Estimates, from a fitted model

For each compound: ML-estimated polycrystalline bulk modulus [GPa]; ML-estimated Debye θ [kelvin]; ML-estimated formation enthalpy [eV/atom]
Al0.68Co6.32Ga0.12W0.88: 209 449 -0.09
La3Mn1.94Nb0.06O6.95: 129 385 -3.18
Ni3Ga2Se2 [R-3m]: 81 266 -0.47
CsNdSi2O6: 60 356 -3.25
Ag0.97As0.03: 102 223 0.01
Sm3Ga3W2Cl4O13: 85 342 -2.64
FeCoPdBr2O8: 49.7 284 -0.72
LuGdO3: 155 394 -3.84
LuGe0.05B0.95Rh3: 198 332 -0.77
Be13Ca: 100 1061 -0.07
Ni2Mo3Zr0.73N0.27: 243 398 -0.23
Pd4Si: 176 276 -0.48
Co0.22Pt0.78: 251 272 -0.07
Er2Pb2S7 [Fd-3m]: 61 230 -1.23
SiIrGa: 181 332 -0.54
Ti3C2: 192 709 -0.90
AgMnF4: 47.9 248 -2.22
Ga2Se0.58Te2.42: 34.7 202 -0.58
Sr4Sc3Fe3Bi4O19: 118 384 -2.46
V3Mo0.7Ir0.3O6: 191 513 -2.37
Cs2Sn5F12: 18.1 186 -2.50
LiCaF3: 75 548 -3.82
Ca2V3O9 [P21/c]: 79 471 -2.80
NaAl0.85Fe0.15Si2O6: 133 723 -3.05
Ag5Sb2F15: 40.3 193 -1.87
Ca1.6Sr0.4FeReO6: 175 463 -2.45
CoPH6S5Cl: 18.1 257 -0.37
Ba2NbReO6 [Fm-3m]: 179 419 -2.77
TbVS4: 61 273 -1.42
Zr0.2Hf0.8: 103 230 -0.06
InP2S2N3: 60 382 -0.48
Mn4Ru2O: 155 396 -0.53